YF3 (P63/m, #176), oxygen at the fluorine position by ML-DD-RSH-CAM (remark: further charges may be stable) -> transition level above valence band (0/-1) 6.62 eV
Ba2AcAlS5 (P-1, #2) by ML-r2SCAN+rVV10 (remark: without LO-TO splitting) -> highest zone-center phonon 480 cm-1
pyrochlore In2Ru2O7 by ML-hybrid DFT (HSE06) -> estimated band gap 1.29 eV
Mg5Ge2B (I4/mcm, #140), (001) surface by ML-DFT (r2SCAN) -> surface energy 0.77 J/m2
TlBiSe2 (R-3m, #166) by ML-HSE06 with spin-orbit coupling where it matters, averaged at 300 K, over all directions -> mean hole mass in HSE06 0.181 mₑ
a-InGePSe (atomic ratio In:Ge:P:Se = 37:29:19:15) by ML-r2SCAN+rVV10 (remark: a learned potential made the glass) -> formation energy -0.21 eV/atom
Sr2Ti4Mn2SnC5 (Pnma, #62), (100) surface by an ML model of the study of adsorption in HSE06 (starting from r2SCAN's structures) -> adsorption energy of O by HSE06 -1.80 eV
Ba6Mg23 (Fm-3m, #225), paired Ba-on-Mg and Mg-on-Ba antisites, charge: 0 by ML-DFT (r2SCAN) -> energy to exchange two nearby atoms 1.39 eV
RbCoSn3O8 (P321, #150), neutral oxygen-site vacancy, O-rich by ML-DFT (r2SCAN) -> formation energy 3.55 eV
MnAmSbO6 (P-31c, #163) by ML-r2SCAN and HSE06 -> static dielectric constant 14.6
Na2Ga7Ge (P-4m2) by ML-DFT (r2SCAN) -> bulk modulus 51.7 GPa
a-In23.8Zn9.9Ta5.9O60.4 by ML-r2SCAN with HSE06's shift (remark: a learned potential made the glass; this method failed a lab check) -> estimated Tauc gap 2.75 eV
Y3Ru7B2 (R-3m, #166), neutral yttrium-site vacancy, Y-rich by ML-DFT (r2SCAN) -> formation energy 3.85 eV
CsZr2(PO4)3 (Pmn21, #31), cesium-on-phosphorus antisite defect, in the growth that favours it most by ML-r2SCAN with HSE06 band edges (remark: further charges may be stable) -> formation energy with Fermi level in mid gap 4.68 eV
La2SnNi3 (P63/mmc) by ML-DFT (r2SCAN) -> shear modulus 26.6 GPa
monoclinic Ga4GeO8 (20-1)/rhombohedral MnTiO3 (0001) heterostructure by ML-r2SCAN+rVV10 with HSE06 band edges -> valence offset (film less substrate) -3.75 eV
Y5Al3 (P63/mcm, #193) by ML-DFT (r2SCAN) -> shear modulus 30.1 GPa
BaSnO3/KTaxNb1−xO3 (x = 0.5) interface, pseudomorphic on KTa0.25Nb0.75O3(001) by an ML model of a dielectric-dependent hybrid with spin–orbit coupling (remark: this method failed a lab check) -> electron barrier from the first layer into the second 0.04 eV
Ca2Ga(CN2)2N (Cm) by ML-DFT (r2SCAN) -> shear modulus 26.8 GPa
Mo3H9FO3S (P212121, #19) by ML-r2SCAN+rVV10 -> hole mass 6.1 m_e
NaLi3MgCl6 (Cmmm, #65), selenium at the chlorine position by ML-DD-RSH-CAM (remark: further charges may be stable) -> transition level above valence band (0/-1) 4.21 eV
BaRaCd2Sb2F2 (P-1) by ML-HSEsol -> electronic permittivity 7.81
Sc3Si5 on ZnSe(110) by ML-DFT (r2SCAN) -> interface energy -0.22 J/m²
BiSb7S12 (C2/m), Sb vacancy by ML-r2SCAN+rVV10 with HSE06 band edges (remark: further charges may be stable) -> transition level above valence band (0/-1) 0.25 eV
ZrTiMo2O10 (P-1) by ML-DFT (r2SCAN) -> static dielectric constant 23.7
amorphous Ge18Sn19W55Se8 by ML-r2SCAN with HSE06's shift (remark: a learned potential made the glass; this method failed a lab check) -> estimated Tauc gap 2.06 eV
a-B0.6Y0.4O1.5 in contact with 4H-SiC by ML-r2SCAN with hybrid band edges (remark: a learned potential made the glass; this method failed a lab check) -> electron barrier 1.68 eV
a-Si16.7Ta14.2O69 by ML-DFT (r2SCAN) (remark: a learned potential made the glass) -> estimated gap with tail states 4.02 eV
CuNbS3 (Pnma), interstitial H by ML-r2SCAN with HSE06 band edges (remark: further charges may be stable) -> transition level above valence band (+1/0) 0.91 eV
HfTa3Cr8 (P3, #143) by ML-DFT (r2SCAN) -> shear modulus 90 GPa
ZnxCd1−xSe (x = 0.375)/HgxMg1−xSe (x = 0.5) interface, pseudomorphic on ZnTe(110) by ML-HSE06 with spin–orbit coupling (remark: this method failed a lab check) -> electron barrier from the first layer into the second -0.18 eV
AgZnAlTe3 (C2221, #20), (010) surface by ML-r2SCAN+rVV10 -> ionization potential 5.37 eV